These calculated values have been blurred a little, so none is exact

{"formula": "4H-carborundum", "case": "(H_i + O_i) complex", "xc": "approximate HSE06 hybrid DFT", "trap depth Ec − Et (+/-) [eV]": 0.31}